ML estimates for known or invented materials (not calculations).

compound & space group & functional & transverse speed of sound [km s⁻¹] \\
\hline
Ba-Ca-Al-In compound BaCa4Al13In3 & #38 & ML-r2SCAN meta-GGA & 3.04 \\
Sc-Ni-Ag compound Sc3Ni8Ag & #160 & ML-r2SCAN meta-GGA & 3.10 \\
BaNi4SnP2 & P4/mmm & ML-r2SCAN meta-GGA & 2.17 \\
Na14LiLa14N6 (sodium lithium lanthanum nitride) & #225 & ML-r2SCAN meta-GGA & 1.72 \\
Ni-Pd-Cu compound Ni4Pd2Cu & #166 & ML-r2SCAN meta-GGA & 2.66 \\
Ca-Ir-In compound Ca2IrIn3 & #194 & ML-r2SCAN meta-GGA & 2.40 \\
Hf-Zr-Ni-Rh compound Hf3Zr3Ni22Rh & #194 & ML-r2SCAN meta-GGA & 3.01 \\
BaCrV2O6 (barium chromium vanadium oxide) & #1 & ML-r2SCAN+U & 3.38 \\
Nb-Ni-Os compound NbNiOs & #205 & ML-r2SCAN+rVV10 & 2.73 \\
La3Cu2Ni3S4 & P-1 & ML-r2SCAN meta-GGA & 2.54 \\
Ni-Pt-Sn compound Ni8Pt2Sn & #218 & ML-r2SCAN meta-GGA & 2.56 \\
Sr-Mn-Ni-Ir compound Sr2Mn3Ni8Ir3 & #216 & ML-r2SCAN+rVV10 & 2.38 \\
KNa2InF6 (potassium sodium indium fluoride) & #146 & ML-r2SCAN meta-GGA & 2.32 \\
Ba3MnO5 (barium manganese oxide) & #140 & ML-r2SCAN+rVV10 & 2.53 \\
Hf-Mo-Al compound Hf3MoAl2 & #65 & ML-r2SCAN meta-GGA & 2.62 \\
Ge2RuB2 & #127 & ML-r2SCAN meta-GGA & 3.79 \\